Estimates, from a fitted model

# ML-estimated Debye θ [kelvin]; ML-estimated thermal conductivity λ [W/(m K)]; ML-estimated Young modulus [GPa]; ML-estimated bulk modulus K [GPa]; ML-estimated volume per atom [Å³]
GdFe₂As₂: 270 4.9 112 71 16.83
SrSbO: 240 3.9 63 49.5 23.7
CrOH: 530 7.2 129 83 8.43
CdBeAs: 270 4.1 81 71 17.62
RbCaBr₃: 160 0.8 23.3 17.7 35.0
AlPH₉Ru₃: 420 3.9 105 79 8.42
AgFeAs (space group P4/nmm): 240 4.7 88 94 15.93
ZrFeP: 470 9 269 168 14.15